Calculated results with some random noise added

approximate HSE06 gives La on Hf's site next to Ta on Hf's site in monoclinic HfO2 a position of the -1/-2 level above the VBM of 5.16 eV.